These calculated values have been blurred a little, so none is exact.

Approximate HSE06 interface segregation energy E_seg with respect to bulk Ge for the Ge/Si(110) heterojunction with Pb on an interfacial Ge or Si site (sheet concentration of 1.59×10¹⁴ atoms/cm²): 0.0 eV.
Our approximate HSE06 estimate of the interface segregation energy E_seg with respect to bulk Si for P in place of Ge or Si at the interface of Si0.5Ge0.5 on Si(001) (1.69×10¹⁴ per cm²) (remark: the alloy is an ordered stand-in) is about 0.05 eV.
The transition level ε(-/2-) measured from the VBM obtained with approximate PBE0 for a H–Si defect pair (H_i–Si_Al) in corundum (Al2O3) (remark: Si_Al–H_i(-2) has rearranged away from the named sites) is about 7.7 eV.
For Mg incorporated on Ge or Si sites at the boundary between the Si0.5Ge0.5 layer and the underlying Si(111) (sheet concentration of 0.65×10¹⁴ atoms/cm²) (remark: the alloy is an ordered stand-in), the approximate r²SCAN E(solute at interface) − E(solute in bulk Si0.5Ge0.5) is about 0.05 eV.
In the approximate r²SCAN+rVV10 with HSE06 band edges description of ZrSSe on WSSe (remark: this method failed a lab check: barrier for holes), the VBO (WSSe relative to ZrSSe) is about 1.19 eV.
